{"formula": "C10H8ClCuN2S", "sg": "P-1", "xc": "ML-HSE06", "estimated bandgap energy [eV]": 2.37}
{"formula": "Na in the Rh matrix (T = 600 K)", "xc": "ML-r²SCAN", "grain-boundary segregation free energy ΔG_seg [eV]": -0.75}
{"formula": "orthorhombic Mg4TeSe2S", "sg": "Pmm2, #25", "xc": "ML-r²SCAN", "r2SCAN electronic dielectric constant": 4.37}
{"formula": "non-crystalline silicon magnesium oxynitride (Mg/(Si+Mg) = 0.22, N/(N+O) = 0.56)", "xc": "ML-r²SCAN", "remark": "a learned potential made the glass", "low-frequency dielectric constant": 8.0}
{"formula": "Cu5AlSi", "sg": "C2/m", "xc": "ML-r²SCAN", "estimated bandgap energy [eV]": 0.00}
{"formula": "tetragonal UBiS", "sg": "P4/nmm, #129", "xc": "ML-HSE06", "estimated bandgap energy [eV]": 0.00}
{"formula": "triclinic LaHfScVSi3", "sg": "P1, #1", "xc": "ML-r²SCAN", "estimated bandgap energy [eV]": 0.00}
{"formula": "orthorhombic B3OsAu4", "sg": "Pna21, #33", "xc": "ML-r²SCAN", "estimated bandgap energy [eV]": 0.00}
{"formula": "non-crystalline Si0.89Ta0.11O2.06", "xc": "an ML model of a learned potential", "mass density ρ_m [g cm⁻³]": 2.74}
{"formula": "silver (001)/lanthanum oxybromide (001)", "xc": "ML-r2SCAN+rVV10 with HSE06 band edges", "n-type barrier height [eV]": 1.18}
{"formula": "triclinic Ac2V2O7", "sg": "P-1, #2", "xc": "ML-r2SCAN+U", "m_h [m₀]": 7.8}
{"formula": "Sb4Sn3O12", "sg": "P42/nmc", "xc": "ML-r2SCANh", "optical permittivity ε_opt": 4.31}